Machine-learning estimates, not calculations

ZnSe (space group F-43m), 0 state of Hf_Zn + V_Zn complex, zinc-blende
functional: estimated r2SCAN
energy barrier for diffusion (excluding formation): 1.61 eV

hafnon, HfSiO4, complex of carbon on the oxygen site and a sodium interstitial
functional: ML-predicted HSE06
fixed-charge binding energy for C_O(0) + Na_i(+1) → C_O–Na_i(+1): 0.59 eV

garnet Y3Al5O12, Ga_O-V_O pair in charge state +1
functional: ML-estimated r2SCAN
kinetic barrier to long-range diffusion: 2.65 eV

monoclinic HfO2 (space group P21/c), Ti replacing a Hf atom paired with a H atom at an interstitial site
functional: surrogate HSE06
remark: shallow levels aren't counted
E(-2/-3) − E_VBM: 5.58 eV

wurtzite AlN, Cd on interstitial sites, q = +2
functional: estimated r2SCAN
migration energy: 0.95 eV

wurtzite GaN, beryllium interstitial beside fluorine in place of one nitrogen atom
functional: ML-estimated HSE06
neutral-state association energy: 1.22 eV

SiC (space group F-43m), Nb hopping via vacancies, 3C, on Si's site, paired with a vacancy of Si, charge 0
functional: ML-estimated r2SCAN
migration barrier: 5.02 eV

diamond, Bi at a C site paired with N substituting for C
functional: ML-predicted HSE06
remark: shallow levels aren't counted
E(+1/0) − E_VBM: 2.08 eV

rutile SnO2 (space group P42/mnm), Ag on Sn's site next to F on O's site
functional: ML-HSE06
remark: shallow levels aren't counted
+1/0 thermodynamic level (from VBM): 0.58 eV

LaAlO3 (space group R-3c), Mn migration by the interstitial mechanism, rhombohedral, charge +3
functional: surrogate HSE06
activation energy for migration: 1.49 eV

beta-Si3N4, vanadium at an interstitial site adjacent to a carbon-on-nitrogen substitution
functional: estimated DFT-HSE06
remark: shallow levels aren't counted
(2-/-) double acceptor level below the conduction band: 0.24 eV

TiO2, Pt atom at an interstitial site carrying total charge +4, anatase
functional: ML-predicted HSE06
rate-limiting migration barrier: 2.05 eV

Sc2O3, diffusing Cu interstitials [+1], bixbyite
functional: ML-HSE06
long-range migration barrier: 0.7 eV

bixbyite In2O3, nearest-neighbour configuration of Cu at an interstitial site and Cl on the O sublattice
functional: estimated HSE06
remark: shallow levels aren't counted
location of ε(+3/+2) above the valence band edge: 1.02 eV

WS2, Mo interstitial [+3], bulk 2H
functional: estimated HSE06
migration barrier: 1.44 eV

zinc-blende GaAs, Pd atom at an interstitial site, q = 0
functional: ML-estimated HSE06
diffusion barrier: 0.34 eV

monoclinic Ga2O3, Fe_Ga-Sr_Ga pair
functional: estimated HSE06
remark: shallow levels aren't counted
0/-1 charge-state transition energy above the VBM: 1.33 eV

Hf0.5Zr0.5O2 in hafnia's polar orthorhombic form, with Hf and Zr in alternate (001) planes, 1NN complex of Si on the O sublattice with the Ta-on-Hf substitution
functional: ML-estimated HSE06
remark: shallow levels aren't counted
thermodynamic -3/-5 level above the valence band: 5.44 eV

GaP (space group F-43m), As substituting P and migrating via a P vacancy in the +1 charge state, zinc-blende
functional: ML-predicted r2SCAN
migration enthalpy: 2.8 eV

InGaZnO4 (space group P2/m), vacancy of In next to a vacancy of Zn, an ordered alloy
functional: estimated HSE06
fixed-charge binding energy (q = -2): 0.77 eV

SnO, Br_i in the +1 charge state, tetragonal
functional: ML-predicted HSE06
rate-limiting migration barrier: 0.84 eV

hexagonal La2O3 (space group P-3m1), single Sr atom replacing La and one F atom in an interstitial position on neighbouring sites
functional: estimated HSE06
energy released by the reaction Sr_La(-1) + F_i(-1) → Sr_La–F_i(-2): 0.14 eV

fluorite CeO2, F on O's site next to Na on Ce's site
functional: ML-HSE06
remark: shallow levels aren't counted
ε(+1/0) − E_V: 0.74 eV

BN (space group F-43m), migration of interstitial copper, zinc-blende, charge 0
functional: ML-HSE06
migration energy: 0.58 eV

fcc Ni, B_Ni bound to a nearest-neighbour Ni vacancy
functional: surrogate r2SCAN
migration barrier: 1.15 eV

In0.5Ga0.5As, with In and Ga in alternate (001) planes (the real alloy is mostly random), C on As's site next to Mg on Ga's site
functional: surrogate HSE06
neutral complex dissociation energy: 0.04 eV

B3 AlAs, vacancy of As next to interstitial H
functional: ML-HSE06
remark: shallow levels aren't counted
(-1/-2) level measured from the valence band maximum: 1.85 eV

orthorhombic Si2N2O, substitutional Zr on the Si site directly beside an interstitial Cr atom
functional: ML-predicted HSE06
remark: shallow levels aren't counted
+1/0 level, VBM-referenced: 3.38 eV

ZrO2 (space group P42/nmc), interstitial Ba atoms, q = +2, tetragonal
functional: ML-predicted HSE06
migration energy: 1.85 eV

wurtzite ZnO, extra, interstitial Cu atom next to an extra, interstitial Li atom
functional: ML-predicted HSE06
remark: shallow levels aren't counted
ε(+3/+2) above the valence band maximum: 0.38 eV

zinc-blende SiGe, nearest-neighbor pair of an extra, interstitial Na atom and substitutional Ni on the Ge sublattice, an ordered alloy
functional: ML-HSE06
neutral complex dissociation energy: 1.18 eV

zinc-blende BAs, 1NN complex of interstitial H with a single Nb atom replacing B
functional: ML-HSE06
remark: shallow levels aren't counted
+1/0 level, VBM-referenced: 1.12 eV